Estimated by a model fitted to DFT

crystal, space group, system, method, result
Te1 Zn1, F-43m, complex formed by Lu on the Zn site and Ta on the Zn site, estimated hybrid DFT (HSE06), pairing energy for Lu_Zn¹⁺ + Ta_Zn¹⁺ ⇌ (Lu_Zn-Ta_Zn)²⁺ (energy cost of separating the pair) -0.12 eV
wurtzite BeO, P63mc, Nb on Be's site next to a vacancy of Be, ML-predicted hybrid DFT (HSE06), pairing energy for Nb_Be³⁺ + V_Be¹⁻ ⇌ (Nb_Be-V_Be)²⁺ (energy cost of separating the pair) 2.45 eV
4H-SiC, -, complex formed by Al on the Si site and the vanadium interstitial, surrogate hybrid DFT (HSE06), pairing energy for Al_Si¹⁻ + vanadium_i³⁺ ⇌ (Al_Si-vanadium_i)²⁺ (energy cost of separating the pair) 1.85 eV
hexagonal BN, -, complex formed by Ca on the B site and In on the B site, surrogate hybrid DFT (HSE06), pairing energy for EF at the VBM (energy cost of separating the pair) 1.09 eV
zincblende InP, F-43m, complex formed by Ag on the In site and the Cr interstitial, ML-hybrid DFT (HSE06), pairing energy for neutral defects (energy cost of separating the pair) 2.4 eV
theta-Al2O3, C2/m, complex formed by Cu on the Al site and S on the O site, ML-predicted hybrid DFT (HSE06), pairing energy for EF at the CBM (energy cost of separating the pair) 0.74 eV
sinoite (Si2N2O), -, complex formed by P on the O site and Te on the O site, ML-hybrid DFT (HSE06), pairing energy for P_O¹⁺ + Te_O¹⁺ ⇌ (P_O-Te_O)²⁺ (energy cost of separating the pair) 0.9 eV
HfZrO4, Pc, "P on Hf's site next to Sr on Hf's site, an ordered alloy", surrogate hybrid DFT (HSE06), pairing energy for EF at midgap (energy cost of separating the pair) 1.02 eV